Estimated by a model fitted to DFT

[estimated r²SCAN+rVV10] hexagonal ruthenium(101̄1)/rhombohedral ZnPtF₆(011̄2) interface (remark: this method failed a lab check: work of separation): ideal work of separation (W_sep) = 1.2 J/m²
[estimated r²SCAN+rVV10] cubic SrPd₂(100)/Heusler Co₂MnGe(110) interface: ideal work of separation (W_sep) = 2.7 J/m²
[estimated r²SCAN+rVV10] tetragonal Ta₃B₂(111)/α-Pt₂Si(100) interface: ideal work of separation (W_sep) = 4.12 J/m²
[estimated r²SCAN+rVV10] pyrite-type palladium diantimonide (111)/hexagonal LaZn₅(0001) interface: ideal work of separation (W_sep) = 2.28 J/m²
[estimated r²SCAN+rVV10] tetragonal InGaP₂(112) [zincblende (110)]/β-YSF(101̄0) interface: ideal work of separation (W_sep) = 0.71 J/m²
[estimated r²SCAN+rVV10] hexagonal palladium monotelluride (0001)/tantalum nitride (101̄0) [P6̄2m] interface: ideal work of separation (W_sep) = 2.87 J/m²
[estimated r²SCAN+rVV10] fcc platinum(110)/C15 YNi₂(110) interface: ideal work of separation (W_sep) = 5.03 J/m²
[estimated r²SCAN+rVV10] orthorhombic SrSn(010)/cubic TmAu(111) interface: ideal work of separation (W_sep) = 1.41 J/m²
[estimated r²SCAN+rVV10] Pnnm CrB4(100) on Fm-3m ErSb(100): ideal work of separation (W_sep) = 2.62 J/m²
[estimated r²SCAN+rVV10] fluorite-type nickel disilicide (111)/bcc vanadium(110) interface: ideal work of separation (W_sep) = 3.91 J/m²
[estimated r²SCAN+rVV10] rhombohedral bismuth(011̄2)/L12 NbRh₃(110) interface: ideal work of separation (W_sep) = 2.77 J/m²
[estimated r²SCAN+rVV10] fcc copper(111)/pyrite-type palladium diantimonide (100) interface: ideal work of separation (W_sep) = 1.88 J/m²